Machine-learning estimates, not calculations

Pm-3n V3Ge(111) on Imm2 Cu2SnTe3(010)
functional: ML-r2SCAN+rVV10
work per unit area to separate the interface into two free surfaces: 2.5 J/m2

aluminum diboride (10-11)/CaMgC$_{2}$O$_{6}$(21-34) junction
functional: ML-r2SCAN+rVV10
remark: this method failed a lab check: work of separation
work per unit area to separate the interface into two free surfaces: 0.67 J/m2

PtCoO$_{2}$(01-12)/dimolybdenum carbide (101) junction
functional: ML-r2SCAN+rVV10
work per unit area to separate the interface into two free surfaces: 3.1 J/m2

molybdenum(110)/NbAu$_{2}$(11-20) junction
functional: ML-r2SCAN+rVV10
work per unit area to separate the interface into two free surfaces: 4.98 J/m2